crystal, space group, method, stiffness coefficient c11 [GPa]
Bi4CdTe7, "P-3m1, No. 164", ML-r²SCAN and PBEsol+U, 67
Y3RuIr2Ga3, "P-62m, No. 189", ML-r²SCAN, 173
LaPtAs2, "P4/nmm, No. 129", ML-r²SCAN+rVV10, 145
Sr4Ir5In, "C2/m, No. 12", ML-r²SCAN, 136
SrPd2Zn3, "Cmcm, No. 63", ML-r²SCAN, 99
Ag2MgB6O11, "C2/c, No. 15", ML-r²SCAN, 133
WVSb4, "Cm, No. 8", ML-r²SCAN, 190
Lu4InGeC2, P-6m2, ML-r²SCAN, 191
Ru-1212 (Sr2GdCu2RuO8), "P4/mbm, No. 127", ML-r²SCAN, 293
VMoRhPt, "Pmmm, No. 47", ML-r²SCAN, 399
AgBiZrTe4, "Imma, No. 74", ML-r²SCAN, 67
CdSnP8, "P422, No. 89", ML-r²SCAN, 77
Sc2IrMn8, "P4/mmm, No. 123", ML-r²SCAN, 156
FeOBr, "Pmmn, No. 59", ML-r²SCAN+U+rVV10, 154
Ca4Mg6F19, "I23, No. 197", ML-r²SCAN, 116
Sr2Ir3O8, "C2/m, No. 12", ML-r²SCAN, 166